- Dion–Jacobson CsBiNb2O7: ML-r2SCAN rigidity modulus 36.9 GPa
- Cs2Rb2V2O7 (C2/m): ML-r2SCAN bulk modulus 30.2 GPa
- CaZr2Ta3N7 (Pn-3): ML-r2SCAN room-temperature resistivity 74 μΩ·cm
- TaBaSi (Cmcm), (010) surface: ML-RPBE energy of hydrogen adsorption with the revised Perdew–Burke–Ernzerhof (RPBE) functional -0.31 eV
- Ca3Al2Bi3 (C2/m): ML-r2SCAN E_form -0.61 eV atom⁻¹
- LiUO2(AsO4) (P-1), (110) surface: ML-r2SCAN r²SCAN ΔE_ads(O) 3.67 eV
- Ge35Si11Al7S47 glass: ML-r2SCAN (remark: a learned potential made the glass) low-frequency dielectric constant 13.2
- Li2BaGeO4 (P63cm), T/K = 300: ML-r2SCAN lattice thermal conductivity κ_pure of isotopically pure material 1.78 W/mK
- Mg3Pd2 (P4/mbm), (2 1 1) surface plane: ML-r2SCAN vacuum work function 3.84 eV
- Ca2Te3O8 (P-1), T/K = 300: ML-r2SCAN+U lattice thermal conductivity κ_pure of isotopically pure material 1.65 W/mK
- Co59B17Ta24 glass: ML-r2SCAN (remark: a learned potential made the glass; the modulus is about 15% above a fully relaxed glass's) Young modulus 194 GPa
- Fe3Pd on amorphous SiO2: ML-r2SCAN (remark: a learned potential made the glass) unrelaxed W_sep 0.79 J/m^2
- TlFe3Au2 (P6/mmm): ML-r2SCAN room-temperature resistivity 21.5 μΩ·cm
- amorphous As31Si13S56: ML-r2SCAN+D3 (remark: a learned potential made the glass) formation energy per atom -0.28 eV atom⁻¹
- Nb3Os/GaN(000-1) metal-semiconductor junction: ML-r2SCAN interfacial energy σ 1.01 J/m^2
- NiAs2 on InAlP2(001): ML-r2SCAN with HSE06 band edges (remark: this method failed a lab check) electron injection barrier 1.26 eV